# Neural-network predictions for known or invented materials

According to an ML model of the study of adsorption in HSE06+D4 (starting from r2SCAN's structures), the (104) surface of Hf3PtAl4 (P4/mmm) has an adsorption energy of hydrogen from HSE06 with the D4 dispersion correction of -1.2 eV. According to ML-r2SCAN with HSE06's shift, amorphous Sn8Sb5Te76Se11 (remark: a learned potential made the glass; this method failed a lab check) has a predicted optical band gap (Tauc) of 0.4 eV.